Surrogate-model predictions

| formula | functional | remark | work of separation [J/m²] |
|---|---|---|---|
| D0a TaNi3(010)/trigonal SrMg2As2(10-11) junction | ML-predicted r²SCAN+rVV10 | this method failed a lab check: work of separation | 2.1 |
| hexagonal titanium(10-10)/cubic SrMg(110) junction | ML-predicted r²SCAN+rVV10 | - | 2 |
| antiperovskite Ti3InN(111)/monoclinic CuAl(001) junction | ML-predicted r²SCAN+rVV10 | - | 3.07 |
| cubic aluminum phosphide (110)/cubic strontium manganite (110) junction | ML-predicted r²SCAN+rVV10 | - | 1.88 |